Machine-learning estimates (not simulated directly).

orthorhombic Rb3TlO2 in Pmmn, V(O) migration, ion charge: -2, path: the easiest | ML-HSE06 on a learned potential's paths | migration barrier 0.69 eV
BAl3As4 in P-43m, Al migration by the interstitial mechanism, charge: 3, path: the easiest | ML-r²SCAN on a learned potential's paths | migration barrier 0.99 eV
tetragonal Sr2HfO4 in I4/mmm, V(O) migration, ion charge: -2, path: the easiest | ML-HSE06 on a learned potential's paths | migration barrier 0.47 eV
cubic V3Ag in Pm-3n, Vac(V) migration, path: the easiest | ML-r²SCAN on a learned potential's paths | migration barrier 0.72 eV
orthorhombic TiSi2O6 in Pbcn, interstitial titanium (Ti(i)) diffusion, ion charge: 2, path: the easiest | ML-r²SCAN on a learned potential's paths | migration barrier 1.80 eV
orthorhombic BaSnO3 in Imma, V(Ba) migration, ion charge: 2, path: the easiest | ML-r²SCAN on a learned potential's paths | migration barrier 4.09 eV
trigonal Ba6Co2BiTe12Pt3 in P-3m1, V(Ba) migration, path: the easiest | ML-r²SCAN on a learned potential's paths | migration barrier 1.33 eV
rhombohedral MgTiO3 in R3m, V(Mg) migration, ion charge: 2, path: the easiest | ML-r²SCAN on a learned potential's paths | migration barrier 1.79 eV
cubic BFe3P4 in P-43m, interstitial boron (B(i)) diffusion, ion charge: 3, path: the easiest | ML-HSE06 on a learned potential's paths | migration barrier 1.23 eV
trigonal AgTeSeO6 in P-31c, V(O) migration, path: the easiest | ML-r²SCAN on a learned potential's paths | migration barrier 0.86 eV
Al5ZnSn3 in P63/mcm, Al migration by the vacancy mechanism, path: the easiest | ML-r²SCAN on a learned potential's paths | migration barrier 0.51 eV
monoclinic Sr3Fe(CN2)2F5 in Cm, interstitial strontium (Sr(i)) diffusion, ion charge: 2, path: the easiest | ML-r²SCAN on a learned potential's paths | migration barrier 0.86 eV
monoclinic Na10Sc6In10S9 in C2/m, V(In) migration, ion charge: 1, path: the easiest | ML-r²SCAN on a learned potential's paths | migration barrier 0.77 eV
tetragonal Zr3Cd3B2O12 in P-4b2, V(B) migration, ion charge: 3, path: the easiest | ML-r²SCAN on a learned potential's paths | migration barrier 2.59 eV
δ-Ga2O3, V(O) migration, ion charge: -2, path: the easiest | ML-HSE06 on a learned potential's paths | migration barrier 1.07 eV
orthorhombic Sc2Mo3Si4 in Pnma, V(Si) migration, path: the easiest | ML-r²SCAN on a learned potential's paths | migration barrier 1.20 eV